Surrogate-model predictions

At the estimated HSE06 level, substitutional germanium on the silicon sublattice paired with a vacancy on the oxygen site in zircon, ZrSiO4 (remark: shallow levels aren't counted) shows a thermodynamic charge transition level (+2/0) from the valence band of 2.9 eV.
At the surrogate HSE06 level, the Sc_Ga-Sr_Ga pair in zinc-blende GaP (remark: shallow levels aren't counted) shows a 0/-1 ionization level above the VBM of 0.27 eV.
According to ML-predicted HSE06, one N atom in an interstitial position next to C occupying one Zr site in monoclinic ZrO2 (remark: shallow levels aren't counted) has a (-2/-3) level measured from the valence band maximum of 4.5 eV.
At the ML-predicted HSE06 level, a single C interstitial paired with I at a site normally held by O at nearest-neighbour distance in alpha-Al2O3 (remark: shallow levels aren't counted) shows a (+3/+2) level measured from the valence band maximum of 2.18 eV.
According to ML-estimated HSE06, a complex of C on the N site and Te replacing a N atom in wurtzite GaN (P63mc) (remark: shallow levels aren't counted) has a transition level above valence band (+1/0) of 0.97 eV.
According to estimated HSE06, the Y_C substitutional defect and one B atom in place of a host Si atom side by side in 4H-SiC (remark: shallow levels aren't counted) has a transition level for +1/0 relative to the VBM of 1.26 eV.
According to ML-estimated HSE06, the Na interstitial adjacent to the vanadium interstitial in diamond cubic Si (No. 227) (remark: shallow levels aren't counted) has a transition level ε(2+/+) measured from the VBM of 0.57 eV.
At the estimated HSE06 level, the 1NN complex of the Ga-on-P substitution with a single N atom replacing P in zinc-blende InP (remark: shallow levels aren't counted) shows a +1/0 thermodynamic level (from VBM) of 0.54 eV.
At the estimated HSE06 level, the nearest-neighbour pair of the Ga-on-Si substitution and substitutional Ga on the Si site in beta-Si3N4 (P63/m) (remark: shallow levels aren't counted) shows a transition level for -1/-2 relative to the VBM of 1.49 eV.
At the ML-HSE06 level, the first-neighbour pair formed by a single Ba atom replacing Hf and one O atom in an interstitial position in monoclinic HfO2 (P21/c) (remark: shallow levels aren't counted) shows a 0/-2 ionization level above the VBM of 1.88 eV.
At the surrogate HSE06 level, a V_Mg vacancy beside a K atom occupying a Mg site in periclase (MgO) (remark: shallow levels aren't counted) shows a location of ε(0/-1) above the valence band edge of 1.15 eV.
At the ML-predicted HSE06 level, Li on C's site next to interstitial Fe in cubic diamond (C) (remark: shallow levels aren't counted) shows a location of ε(-1/-2) above the valence band edge of 4.08 eV.
At the ML-predicted HSE06 level, carbon on the lanthanum site paired with phosphorus replacing an oxygen atom in hexagonal La2O3 (remark: shallow levels aren't counted) shows a thermodynamic +2/0 level above the valence band of 2.62 eV.
According to surrogate HSE06, the first-neighbour pair formed by Na occupying one Al site and Zn at a site normally held by Al in wurtzite AlN (remark: shallow levels aren't counted) has an energy of the 0/-1 transition above the valence band top of 1.03 eV.
At the ML-estimated HSE06 level, a nearest-neighbor pair of substitutional Au on the Si sublattice and As on the Si site in SiGe, ordered as zinc blende (the real alloy is random) (remark: shallow levels aren't counted) shows a thermodynamic charge transition level (0/-1) from the valence band of 0.63 eV.
According to ML-predicted HSE06, a lithium interstitial beside a Sr_B substitution in cubic BN (remark: shallow levels aren't counted) has a E(+1/0) − E_VBM of 1.04 eV.